Calculated results with some random noise added

[approximate HSE06] zircon, ZrSiO4, complex of the F-on-O substitution and N on the O sublattice at nearest-neighbour separation (remark: F_O–N_O(+5) may not be converged; the host may rearrange around F_O–N_O(+5)): +5/+2 ionization level above the VBM = 0.45 eV
[approximate HSE06] 3C-SiC, Cl_C substitution: position of the +3/+2 level above the VBM = 1.51 eV
[approximate HSE06] wurtzite ZnO (space group P63mc), complex of the N-on-O substitution and Li on the Zn sublattice at nearest-neighbour separation (remark: the host may rearrange around Li_Zn–N_O(+4); the host may rearrange around Li_Zn–N_O(+2)): thermodynamic +4/+2 level above the valence band = 0.63 eV
[approximate HSE06] α-quartz SiO2, P occupying one Si site next to F on the O sublattice: transition level above valence band (0/-2) = 7.19 eV